Estimated by a model fitted to DFT

Crystal; Functional; Remark; W_sep [J m⁻²]
tetragonal CuAl2(110)/orthorhombic V3B4(112) interface; surrogate r2SCAN+rVV10; -; 3
P63/mmc SrCuAs(0001) on P-62m CaAgP(10-10); surrogate r2SCAN+rVV10; -; 1.8
orthorhombic TiGe2(111)/orthorhombic Ag3Sn(100) interface; surrogate r2SCAN+rVV10; -; 1.2
cubic CoAl(110)/tetragonal Pt2Si(112) interface; surrogate r2SCAN+rVV10; -; 4.2
La(001) on CaF2(111) (fluorite structure); surrogate r2SCAN+rVV10; this method failed a lab check: a work of adhesion's change between two substrates; 0.5
cubic TiTc(100)/cubic LiH(100) interface; surrogate r2SCAN+rVV10; this method failed a lab check: work of separation; 1.4
tetragonal MoO2(100)/cubic Ag2O(100) interface; surrogate r2SCAN+rVV10; this method failed a lab check: work of separation; 2.5
hexagonal Co(0001)/hexagonal Hf3Al3C5(0001) interface; surrogate r2SCAN+rVV10; -; 3.5
rhombohedral Sb2TeSe2(0001)/tetragonal BAsO4(100) interface; surrogate r2SCAN+rVV10; -; 0.2
TiAl(101)/Mo2C(111); surrogate r2SCAN+rVV10; this method has passed no lab check, and failed one on pairs that react; 3.8
rhombohedral KHoS2(0001)/tetragonal PbTiO3(100) interface; surrogate r2SCAN+rVV10; -; 0.5
hexagonal TaB2(10-11)/trigonal CaCd2As2(0001) interface; surrogate r2SCAN+rVV10; this method failed a lab check: work of separation; 1.2
orthorhombic HfTe5(010)/cubic Nb(111) interface; surrogate r2SCAN+rVV10; -; 2.1
cubic GaN(111)A/orthorhombic AlInN2(010) [wurtzite (10-10)] interface; surrogate r2SCAN+rVV10; -; 2.9
Sn(100) on LiF(110) (rock salt structure); surrogate r2SCAN+rVV10; this method failed a lab check: a work of adhesion's change between two substrates; 0.3
CoAl(110) on Ta2Si(101) (CuAl2 structure); surrogate r2SCAN+rVV10; this method has passed no lab check, and failed one on pairs that react; 3.9